Rough figures, taken from calculations and perturbed at random

- wurtzite GaN [P63mc], C on N's site next to Li on Ga's site: approximate HSE (remark: C_N–Li_Ga(+3) can rearrange into a lower defect; C_N–Li_Ga can rearrange into a lower defect; the host may rearrange around C_N(+3)) pair binding energy (positive means attraction) for C_{N}^••• + Li_{Ga}^× → (C_{N}–Li_{Ga})^••• 6.05 eV
- monoclinic hafnium(IV) oxide [P21/c], Ca-N pair (Ca_{Hf}–N_{O}): approximate HSE pair binding energy (positive means attraction) for Ca_{Hf}′′ + N_{O}^•••• → (Ca_{Hf}–N_{O})^•• 2.66 eV
- alpha-quartz silicon(IV) oxide, Al-Ga pair (Al_{Si}–Ga_{Si}): approximate HSE pair binding energy (positive means attraction) for neutral pair from neutral constituents 0.61 eV
- α-aluminum(III) oxide [R-3c], La-Mg pair (La_{Al}–Mg_{Al}): approximate HSE pair binding energy (positive means attraction) for neutral pair from neutral constituents 0.89 eV
- wurtzite beryllium monoxide [P63mc], B-F pair (B_{Be}–F_{O}): approximate HSE (remark: B_Be–F_O can rearrange into a lower defect) pair binding energy (positive means attraction) for B_{Be}^• + F_{O}^• → (B_{Be}–F_{O})^•• -1.64 eV
- beta-gallium sesquioxide, S-vacancy pair (S_{O}–V_{Ga}): approximate HSE (remark: S_O–v_Ga can rearrange into a lower defect; v_Ga can rearrange into a lower defect) pair binding energy (positive means attraction) for Fermi level at the conduction band minimum 0.57 eV
- HfZrO4 [Pc], Sr on Hf's site next to Sr on Hf's site, an ordered alloy: approximate HSE (remark: the host may rearrange around Sr_Hf–Sr_Hf(+1); a lower state of Sr_Hf–Sr_Hf(+1) may be missing; the host may rearrange around Sr_Hf(+1)) pair binding energy (positive means attraction) for Sr_{Hf}^× + Sr_{Hf}^• → (Sr_{Hf}–Sr_{Hf})^• 0.79 eV
- bixbyite In2O3 [Ia-3], Mg on In's site next to Zr on In's site: approximate HSE pair binding energy (positive means attraction) for Fermi level at the conduction band minimum 0.73 eV